Formula	Space group	Case	Method	Remark	Result
FeVW6Se16	Amm2	-	ML-r2SCAN	-	compression modulus 37.5 GPa
indium silver aluminum oxide In24AgAl7O48	Cm, No. 8	-	ML-r2SCAN	-	formation energy per atom -2.05 eV atom⁻¹
rubidium copper fluoride RbCuF4	P2/c, No. 13	(011) surface, from the bulk band edges	ML-HSE06	-	IP 9.58 eV
Ca(IO3)2·F2O	C2/c, No. 15	-	ML-HSE06	-	clamped-ion dielectric permittivity ε(∞) 2.78
Rh(111)–BaO(001) interface	-	-	ML-r2SCAN+rVV10	this method failed a lab check	work of separation (WoS) 1.07 J/m^2
rubidium calcium antimonide RbCaSb	Pnma, No. 62	-	ML-r2SCAN	-	ε(0) 10.7
lanthanum aluminum oxide La3AlO6	R-3, No. 148	-	ML-r2SCAN	-	clamped-ion dielectric permittivity ε(∞) 4.07
La5SiSb3	P63/mcm	(10-10) surface	ML-RPBE	-	O adsorption energy (RPBE) -2.52 eV
PdSiSe3	Pnnm, No. 58	-	ML-r2SCAN+rVV10	-	rigidity modulus 13.8 GPa
Cu(111)–MoSi-terminated Mo5Si3(110) interface	-	-	ML-r2SCAN+rVV10	this method failed a lab check	work of separation (WoS) 3.62 J/m^2
silver zinc molybdenum sulfide Ag2ZnMoS4	P-3m1, No. 164	(10-12) surface	ML-r2SCAN	-	work function φ 5.24 eV
Al2O3–NbHf interface	-	-	ML-r2SCAN	a learned potential made the glass	work of separation with slabs frozen at the interface geometry 3.58 J/m^2
amorphous Ti0.6Al0.4O1.8 on AlGaAs2	-	-	ML-r2SCAN with hybrid band edges	a learned potential made the glass; this method failed a lab check	electron tunneling barrier 0.19 eV
gadolinium ruthenium oxide Gd5Ru2O12	C2/m, No. 12	-	ML-r2SCAN	-	ε(0) 16.9
silver zinc iridium oxide AgZn2IrO4	P-3m1, No. 164	migration of the Zn vacancy, ion charge: 2, path: the easiest	ML-r2SCAN on a learned potential's paths	-	migration barrier 0.88 eV
Pd5In3 on AlGaN2(0001)	-	-	ML-r2SCAN	-	interfacial energy 1.66 J/m^2